Estimated by a model fitted to DFT

ML-r2SCAN+rVV10 gives rock-salt KI (100) on hexagonal CaAgAs (10-10) a work of separation of 0.52 J m-2.

ML-r2SCAN+rVV10 predicts that cubic HfN (100) on hexagonal SrPd5 (10-10) has a work of separation of 3.49 J m-2.

ML-r2SCAN+rVV10 predicts that cubic LaCd (110) on cubic YPd3 (110) has a work of separation of 3.51 J m-2.

ML-r2SCAN+rVV10 gives P63/mmc Re(10-11) on Pnma ZrGe(001) a work of separation of 3.97 J m-2.

ML-r2SCAN+rVV10 predicts that Fm-3m Al(100) on Pm-3m FeCo(110) has a work of separation of 4.07 J m-2.

ML-r2SCAN+rVV10 predicts that cubic Si (110) on tetragonal SrTiN2 (001) has a work of separation of 0.82 J m-2.

ML-r2SCAN+rVV10 gives bcc Cr (110) on bcc Li (110) a work of separation of 2.19 J m-2.

ML-r2SCAN+rVV10 predicts that hexagonal PtSb (10-10) on δ-ZnCl2 (100) (remark: this method failed a lab check: work of separation) has a work of separation of 0.39 J m-2.

ML-r2SCAN+rVV10 predicts that tetragonal PdHg (110) on orthorhombic PtGe (011) has a work of separation of 2.01 J m-2.

ML-r2SCAN+rVV10 predicts that cubic TmMg (100) on hexagonal ScB2 (11-20) has a work of separation of 3.22 J m-2.

ML-r2SCAN+rVV10 predicts that tetragonal NbPd3 (112) on CsCl-type PrHg (111) has a work of separation of 2.64 J m-2.

ML-r2SCAN+rVV10 gives C2/m TaTe2(20-1) on Immm Ti3B4(001) a work of separation of 1.67 J m-2.

ML-r2SCAN+rVV10 gives Fd-3m YNi2(110) on Pm-3m VTc(110) a work of separation of 4.41 J m-2.

ML-r2SCAN+rVV10 predicts that rhombohedral PdCoO2 (01-15) on fcc Pd (100) has a work of separation of 2.82 J m-2.

ML-r2SCAN+rVV10 gives C15 YNi2 (111) on rhombohedral La2GeI2 (0001) (remark: this method failed a lab check: work of separation) a work of separation of 0.96 J m-2.

ML-r2SCAN+rVV10 gives hexagonal WC (10-10) on rock-salt KF (100) (remark: this method failed a lab check: work of separation) a work of separation of 0.34 J m-2.

ML-r2SCAN+rVV10 predicts that hexagonal Tb (10-10) on α-Ti3AlC2 (0001) has a work of separation of 2.9 J m-2.

ML-r2SCAN+rVV10 predicts that ZnGa2O4 (001) with a NiAl (110) overlayer (remark: this method failed a lab check: a work of adhesion's change between two substrates) has a work of separation of 1.23 J m-2.

ML-r2SCAN+rVV10 predicts that rhombohedral Ga2O3 (01-12) on aragonite-type LaBO3 (100) has a work of separation of 1.44 J m-2.

ML-r2SCAN+rVV10 predicts that rhombohedral Ni3C (10-14) on bcc W (100) has a work of separation of 5.65 J m-2.

ML-r2SCAN+rVV10 predicts that α-Ti3SiC2 (0001) on cubic HfRu (111) has a work of separation of 4.76 J m-2.

ML-r2SCAN+rVV10 predicts that cubic HfN (100) on D03 Fe3Al (100) has a work of separation of 3.42 J m-2.

ML-r2SCAN+rVV10 gives cubic CoSi2 (111) on orthorhombic Ti3B4 (001) a work of separation of 3.72 J m-2.

ML-r2SCAN+rVV10 gives orthorhombic CoGe2 (110) on orthorhombic FeSe2 (010) (remark: this method failed a lab check: work of separation) a work of separation of 1.51 J m-2.

ML-r2SCAN+rVV10 gives perovskite Ti3AlC (100) on orthorhombic InS (100) (remark: this method failed a lab check: work of separation) a work of separation of 2.46 J m-2.

ML-r2SCAN+rVV10 gives tetragonal CuAu (101) on trigonal BaSb2O6 (11-20) (remark: this method failed a lab check: work of separation) a work of separation of 1.12 J m-2.

ML-r2SCAN+rVV10 gives MoC (10−10) with a Ni (111) overlayer (remark: this method has passed no lab check, and failed one on pairs that react) a work of separation of 4.78 J m-2.

ML-r2SCAN+rVV10 gives I-4 ZnAl2Se4(100) on Pna21 CdP2(100) a work of separation of 0.28 J m-2.

ML-r2SCAN+rVV10 gives orthorhombic ScGe (111) on tetragonal AgInS2 (101) (remark: this method failed a lab check: work of separation) a work of separation of 1.07 J m-2.

ML-r2SCAN+rVV10 gives trigonal Mg4Ta2O9 (0001) on hexagonal AlN (10-10) a work of separation of 1.95 J m-2.

ML-r2SCAN+rVV10 predicts that SiO2 (100) (I-42d) on rock-salt KI (100) has a work of separation of 0.75 J m-2.

ML-r2SCAN+rVV10 predicts that hexagonal Zn (0001) on cubic NaBr (100) (remark: this method failed a lab check: work of separation) has a work of separation of 0.36 J m-2.